Rough figures, taken from calculations and perturbed at random

approximate HSE06 run on zinc-blende InP, vacant In site beside a P atom occupying an In site (remark: P_In–v_In can rearrange into a lower defect; v_In can rearrange into a lower defect) finished: Fermi-level-dependent binding energy at the conduction band's bottom = 1.2 eV
approximate HSE06 run on quartz-type GeO2, 1NN complex of P at a site normally held by Ge with a vacancy left by a missing O atom (remark: P_Ge–v_O(+3) has rearranged away from the named sites; P_Ge–v_O(+3) may not be converged) finished: energy gain upon P_Ge(+1) + v_O(+2) → P_Ge–v_O(+3) = -0.85 eV